Values estimated by a neural network for real and hypothetical materials

Compound  Symmetry  Case  Functional  Remark  Result
Zn(0001) on BaSO4(001) (baryte structure)  -  -  ML-r2SCAN+rVV10 with HSE06 band edges  -  electron barrier 3.96 eV
YHf5Zr9O29Cl  P1  (10-1) surface  ML-r2SCAN  -  surface energy 1.19 J/m2
K6MgBr8  Fm-3m  -  ML-r2SCAN  without LO-TO splitting  highest zone-center phonon frequency 209 cm-1
monoclinic PtCuAl(1 1 0) surface  C2/m, monoclinic  -  ML-r2SCAN  -  adsorption energy of H by r2SCAN -0.33 eV
tin in aluminum at 500 K  -  -  ML-r2SCAN  -  free energy of segregation to grain boundaries -0.67 eV
hexagonal RuAs  P6<sub>3</sub>/mmc, hexagonal  -  ML-r2SCAN  -  formation energy -0.20 eV/atom
amorphous Mg1O0.73N0.18 on Ge  -  -  ML-r2SCAN with hybrid band edges  a learned potential made the glass; this method failed a lab check  electron barrier 1.39 eV
Al-As metallic glass (9 at.% As, balance Al)  -  -  ML-r2SCAN+rVV10  a learned potential made the glass  Young's modulus 80 GPa
Sn4Te3Se  R-3m  -  ML-HSE06  -  estimated band gap 0.00 eV
amorphous aluminum boron germanium oxide (Al<sub>0.65</sub>B<sub>0.23</sub>Ge<sub>0.12</sub>O<sub>1.56</sub>)  -  -  ML-r2SCAN+rVV10  a learned potential made the glass  density 3.17 g/cm³
antimony in nickel at 750 K  -  -  ML-r2SCAN  -  free energy of segregation to grain boundaries -0.73 eV
trigonal LaLu<sub>2</sub>Hf<sub>3</sub>N<sub>7</sub>  P-3m1, trigonal  -  ML-r2SCAN  -  bulk modulus 195 GPa
Cu4Hg3Ti3O7(TeO6)(TeO3)  Cm  -  ML-r2SCAN+U  -  shear modulus 30.7 GPa
SrIrO4  Pnma  (101) surface, from the bulk band edges  ML-r2SCAN  -  ionization energy 5.53 eV
cubic MnAgAuMg  F-43m, cubic  -  ML-r2SCAN  -  formation energy -0.29 eV/atom
monoclinic Cs<sub>7</sub>CaZnHg<sub>7</sub>  Cm, monoclinic  -  ML-r2SCAN  -  plasma frequency 1.71 eV